Crystal	Theory	Remark	n-SBH [eV]
ML arsenene contacted by Cu(100)	ML-r2SCAN+rVV10 with HSE06 band edges	this method failed a lab check	0.70
ML TiS3 contacted by NbC(100)	ML-r2SCAN+rVV10 with HSE06 band edges	this method failed a lab check	0.11
ML PtS2 contacted by AuAl2(111)	ML-r2SCAN+rVV10 with HSE06 band edges	this method failed a lab check	1.02
monolayer h-BN on Ta(110)	ML-r2SCAN+rVV10 with HSE06 band edges	this method failed a lab check	3.16